Estimated by a model fitted to DFT

surrogate r2SCAN+rVV10 run on film of P6/mmm CoSn(101̄0) on R3̄m As(0001) finished: work of separation = 1.37 J/m²
surrogate r2SCAN+rVV10 run on film of I4₁/amd Sn(110) on Pm3̄m HoHg(100) finished: work of separation = 2.42 J/m²
surrogate r2SCAN+rVV10 run on film of P2₁/m ZrTe₃(001) on Fm3̄m HoS(100) finished: work of separation = 1.01 J/m²
surrogate r2SCAN+rVV10 run on V(110) on a SnO2-ended BaSnO₃(001) substrate (remark: this method failed a lab check: a work of adhesion's change between two substrates) finished: work of separation = 4.26 J/m²
surrogate r2SCAN+rVV10 run on film of Fm3̄m RbI(100) on Fm3̄m LiBr(100) finished: work of separation = 0.18 J/m²
surrogate r2SCAN+rVV10 run on film of I4/mcm Ir₃Si(101) on I4/mcm V₅Si₃(101) finished: work of separation = 5.02 J/m²
surrogate r2SCAN+rVV10 run on Cu(001) on a MgGa₂O₄(001) substrate (remark: this method failed a lab check: a work of adhesion's change between two substrates) finished: work of separation = 0.95 J/m²
surrogate r2SCAN+rVV10 run on film of Pnma IrGe(011) on Fdd2 Sr₃P₄(010) (remark: this method failed a lab check: work of separation) finished: work of separation = 1.38 J/m²